Estimated by a model fitted to DFT

{"formula": "copper cadmium germanium selenide (001) grown on magnesium germanium arsenide (100)", "xc": "ML-predicted r2SCAN+rVV10", "work of separation [J/m^2]": 1.1}
{"formula": "osmium (0001) grown on boron phosphide (110)", "xc": "ML-predicted r2SCAN+rVV10", "remark": "this method failed a lab check: work of separation", "work of separation [J/m^2]": 3.18}